Ba2MgB2O6 (space group R-3m), N_O defect, growth conditions giving the lowest defect formation energy | ML-r2SCAN with HSE06 band edges (remark: further charges may be stable) | formation energy for E_F in the middle of the band gap: 1.6 eV
(001) FePdY surface (space group Pnma) | ML-r²SCAN | vacuum work function: 3.3 eV
Ga2AsSb(001)/PtGe interface | ML-r²SCAN | interfacial energy γ: 0.5 J m-2
Cu2ZrP2 (space group I4/mmm) | ML-r²SCAN | average linear thermal expansion coefficient at 300 K: 14 ppm/K
Nb12P7 (space group P-6) | ML-r²SCAN | predicted bandgap: 0.0 eV
Ta6Ba3Si4O26 (space group P-62m) | ML-HSE | ε_∞: 3.6
a-SiO2/a-HfO2 interface with C–B oxide interlayer (cation ratio 75:25) | ML-r²SCAN (remark: a learned potential made the glass; this method failed a lab check; the HfO2 is largely crystalline) | ΔVt: -0.52 V
Ti3Be3AlAu (space group P21/m), (001) surface | ML-r²SCAN | vacuum work function: 4.4 eV
amorphous As20Ge3Se77 | ML-r2SCAN+D3 (remark: a learned potential made the glass) | formation energy: 0.0 eV atom⁻¹
Rb2GeCl6 (space group Fm-3m), (331) surface | ML-r2SCAN+rVV10 | specific surface energy: 0.2 J m-2
Sc2Ca3SrP4 (space group Pmn21) | ML-r2SCAN+rVV10, quasi-harmonic to first order | average linear CTE at 300 K (r2SCAN): 12 ppm/K
(010) Zn6Fe2Mn surface (space group C2/m) | an ML model of the study of adsorption in HSE06 (starting from r2SCAN's structures) | E_ads(H) from HSE06: -0.4 eV
Ag2La2As3 (space group C2/m), temperature: 300 | ML-r²SCAN | Tr(κ_L)/3 of the isotopically pure material at 300 K (BTE, r2SCAN functional): 1.7 W m⁻¹ K⁻¹
Sc2TlO (space group C2) | ML-GGA-PBEsol | modulus of rigidity: 49 GPa
Cu4InLa (space group F-43m) | ML-HSE | predicted bandgap: 0.0 eV
In (indium) (space group Cmce), Sr in dilute solid solution | ML-r2SCAN+rVV10 | enthalpy of dissolution of the solute from its elemental form: -1.1 eV